Estimated by a model fitted to DFT

{"formula": "zirconium nitride (100)/cubic gallium nitride (110) stack", "xc": "surrogate r2SCAN+rVV10", "remark": "this method failed a lab check: work of separation", "work of separation per unit area [J m-2]": 1.63}
{"formula": "ytterbium(111)/Li2AgSb(100) stack", "xc": "surrogate r2SCAN+rVV10", "remark": "this method failed a lab check: work of separation", "work of separation per unit area [J m-2]": 1.36}
{"formula": "TmTl(100)/diyttrium carbide (0001) stack", "xc": "surrogate r2SCAN+rVV10", "work of separation per unit area [J m-2]": 2.34}
{"formula": "zirconium tritelluride (001)/barium peroxide (001) stack", "xc": "surrogate r2SCAN+rVV10", "remark": "this method failed a lab check: work of separation", "work of separation per unit area [J m-2]": 0.4}
{"formula": "Ti3O(0001)/molybdenum(111) stack", "xc": "surrogate r2SCAN+rVV10", "work of separation per unit area [J m-2]": 4.81}
{"formula": "NdRhO3(100)/gallium phosphide (110) stack", "xc": "surrogate r2SCAN+rVV10", "work of separation per unit area [J m-2]": 1.87}
{"formula": "Pnma PrScO3(100) on Pnma Sr2Sn(001)", "xc": "surrogate r2SCAN+rVV10", "work of separation per unit area [J m-2]": 1.07}
{"formula": "dimolybdenum nitride (001)/LuRh2(100) stack", "xc": "surrogate r2SCAN+rVV10", "work of separation per unit area [J m-2]": 3.13}